ML WSSe (S side down) in contact with Zn(0001) by ML-r²SCAN+rVV10 => ideal work of separation (unrelaxed) 0.45 J/m2
ML PdSe₂ in contact with Y(0001) by ML-r²SCAN+rVV10 => ideal work of separation (unrelaxed) 5.46 J/m2
ML ZrS₂ in contact with NbC(100) by ML-r²SCAN+rVV10 => ideal work of separation (unrelaxed) 1.06 J/m2
ML GeSe in contact with Ag(111) by ML-r²SCAN+rVV10 => ideal work of separation (unrelaxed) 0.88 J/m2
monolayer GeS on Ga(010) by ML-r²SCAN+rVV10 => ideal work of separation (unrelaxed) 1.12 J/m2
ML GeS in contact with WSi₂(110) by ML-r²SCAN+rVV10 => ideal work of separation (unrelaxed) 1.59 J/m2
monolayer BiOCl on VTe2 by ML-r²SCAN+rVV10 => ideal work of separation (unrelaxed) 0.22 J/m2
monolayer PdSe2 on Zn(10-10) by ML-r²SCAN+rVV10 => ideal work of separation (unrelaxed) 0.54 J/m2
ML GaSe in contact with Ta(110) by ML-r²SCAN+rVV10 => ideal work of separation (unrelaxed) 4.20 J/m2
ML ZrSe₂ in contact with TaC(100) by ML-r²SCAN+rVV10 => ideal work of separation (unrelaxed) 1.03 J/m2
ML Bi₂Se₃ in contact with Co(0001) by ML-r²SCAN+rVV10 => ideal work of separation (unrelaxed) 1.94 J/m2
monolayer GaSe on VS2 by ML-r²SCAN+rVV10 => ideal work of separation (unrelaxed) 0.27 J/m2
monolayer GeS on In(101) by ML-r²SCAN+rVV10 => ideal work of separation (unrelaxed) 0.49 J/m2
ML GaSe in contact with Hf(0001) by ML-r²SCAN+rVV10 => ideal work of separation (unrelaxed) 4.26 J/m2
ML GeSe in contact with Ir(110) by ML-r²SCAN+rVV10 => ideal work of separation (unrelaxed) 4.31 J/m2
ML MoSe₂ in contact with Bi(01-12) by ML-r²SCAN+rVV10 => ideal work of separation (unrelaxed) 0.36 J/m2